Approximate values from a learned model for possibly hypothetical materials (not first-principles results).

| Formula | Symmetry | Case | Theory | Remark | Result |
|---|---|---|---|---|---|
| Sn3Tc gate electrode on Al2O3, interfacial oxygen 7 nm⁻² | - | - | ML-DFT (r2SCAN) | a learned potential made the glass; this method failed a lab check | Φm,eff 4.8 eV |
| Sn4Bi2S | I4/mmm | - | ML-hybrid DFT (HSE06) | - | predicted energy gap 0.0 eV |
| monoclinic Ta3O8H | #11 | - | ML-r2SCAN+U | - | bulk modulus K 110 GPa |
| LiCaPbInS4 | Pc | (010) surface | ML-DFT (r2SCAN) | - | ionization energy 5.6 eV |
| orthorhombic Mg12Ce | #47 | - | ML-DFT (r2SCAN) | - | plasma frequency 3.5 eV |
| V5Te8 | C2/m | - | ML-DFT (r2SCAN) | - | plasma frequency 1.2 eV |
| VTc (100) (Pm-3m)/TiSi (210) (Pnma) | - | - | ML-r2SCAN+rVV10 | this method failed a lab check | work of interfacial separation 4.5 J m⁻² |
| VP contact on InP (110) | - | - | ML-DFT (r2SCAN) | - | specific interfacial energy 1.5 J m⁻² |
| MoTe2 (001) (P2_1/m)/Nb3Si2 (111) (P4/mbm) | - | - | ML-r2SCAN+rVV10 | this method failed a lab check | work of interfacial separation 1.5 J m⁻² |
| NiP3 contact on AlN (0001) | - | - | ML-r2SCAN with HSE06 band edges | this method failed a lab check | Schottky barrier to the conduction band 2.1 eV |
| AgNb(PO4)2 | C2/m | - | ML-r2SCAN, quasi-harmonic to first order | - | mean linear thermal expansion coefficient at 300 K from r2SCAN 11 ppm/K |
| Ge0.8125Si0.1875/Si0.28125Ge0.625Sn0.09375 heterojunction on a (001) Si0.125Ge0.875 substrate | - | - | ML-HSE06 + SOC | this method failed a lab check | barrier height for electrons going from Si0.1875Ge0.8125 to Si0.28125Ge0.625Sn0.09375 0.0 eV |
| CuSbSe2 | Pnma | (100) surface, from the bulk band edges | ML-r2SCAN+rVV10 | - | ionization energy 4.7 eV |
| amorphous B21Fe75Ga4 | - | - | ML-DFT (r2SCAN) | a learned potential made the glass | energy of formation 0.0 eV/atom |
| Fr2GeH2C2O6 | Pnna | N on O's site | ML-r2SCAN with HSE06 band edges | further charges may be stable | acceptor ionization energy (0/1−) 3.0 eV |
| BaAg2Hg2O4 | P4/nbm | Hg on Ba's site | ML-hybrid DFT (HSE06) | further charges may be stable | (1+/0) donor level above the valence band 0.2 eV |
| orthorhombic Ag5Mg5Ca2 | #47 | neutral V_Ca center, Ca-rich | ML-DFT (r2SCAN) | - | formation energy E_f 2.1 eV |
| tetragonal Pd17Zn6MnTiMg | #123 | - | ML-DFT (r2SCAN) | - | shear modulus 55 GPa |
| orthorhombic IrC2 | #60 | - | ML-DFT-PBEsol | - | predicted energy gap 0.0 eV |
| cubic RhCoMg4 | #216 | - | ML-DFT (r2SCAN) | - | shear modulus 37 GPa |
| Ag2CuPS4 | I-4 | (110) surface | an ML model of the study of adsorption in HSE06 (starting from r2SCAN's structures) | - | hybrid-DFT (HSE06) adsorption energy for *H 0.5 eV |
| amorphous Ga15Ag12Se31Zn42 | - | - | ML-r2SCAN+rVV10 | a learned potential made the glass | mass density ρm 5.9 g cm⁻³ |
| crystalline HfNiC2 gate electrode on HfO2 | - | - | ML-DFT (r2SCAN) | a learned potential made the glass; this method failed a lab check | Φm,eff 4.2 eV |
| CaAs2S6 | R3 | - | ML-r2SCAN+rVV10 | - | E_f -0.5 eV/atom |